Estimates, from a fitted model

Columns: ML-estimated electronic permittivity; ML-estimated fundamental gap [eV]; ML-estimated atomic volume [Å^3]; ML-estimated Debye temperature [K]
Rh0.05Ru0.95S1.97 is 13, 1.32, 14.64, 538
BaNaNiTe2F13 is 2.3, 4.68, 15.03, 260
Ta2CoO5 is 5.2, 2.36, 11.82, 412
Sn3MoO6 (C2/c) is 5.6, 2.32, 16.48, 230
NaGaSe2 is 5.4, 2.93, 24.2, 207
AgRhF4 is 3.4, 2.82, 13.47, 230
CoMn7O12 is 5.9, 1.72, 10.41, 515
NbTl3Se4 is 7.8, 1.73, 30.1, 118